Machine-learning estimates, not calculations

With ML-HSE06, we obtain for the Mn_i–Pt_Si complex in silicon (Si) (remark: shallow levels aren't counted) a transition level above valence band (+1/0) of 0.67 eV.
Calculations on Na on Ga's site next to Zn on Ga's site in zinc-blende GaAs (space group F-43m) with estimated HSE06 (remark: shallow levels aren't counted) yield a transition level above valence band (-1/-2) of 0.41 eV.